Estimates, from a fitted model

compound | ML-estimated C12 [GPa]
Be<sub>4</sub>Ru | 89
Ti<sub>0.4</sub>Zr<sub>0.6</sub>C<sub>0.91</sub> | 107
Se<sub>2</sub>Sr | 42.3
Re<sub>3</sub>Sb<sub>7</sub> | 76
Ag<sub>0.99</sub>Au<sub>0.01</sub> | 92
Co<sub>4</sub>FeSi<sub>2</sub>Tb<sub>2</sub> | 85
In<sub>0.95</sub>Ga<sub>0.05</sub>S | 26.4
Br<sub>12</sub>HfSe<sub>2</sub> | 6.3
Cu<sub>0.91</sub>Au<sub>0.09</sub> (Fm-3m, no. 225) | 123
PrAlFe₀.₅₉Ru₀.₄₁O | 79
Ti<sub>0.98</sub>Ir<sub>0.02</sub>B<sub>1.97</sub> | 59
Ca<sub>2</sub>Cs<sub>2</sub>F<sub>10</sub>Ge | 23.5
GaAsS4 | 2.06
Cd<sub>2</sub>Si | 41.6
CoNiPt | 160
AgCl<sub>6</sub>Cs<sub>2</sub>Lu | 18.2
Cs<sub>0.92</sub>Tl<sub>0.08</sub>Br | 8.1
Ti<sub>0.8</sub>V<sub>0.2</sub> | 92
PrCo11Rh | 115
Zn<sub>0.2</sub>Cl<sub>0.8</sub> | 8.7
TiSe<sub>1.88</sub>Te<sub>0.12</sub> | 26.7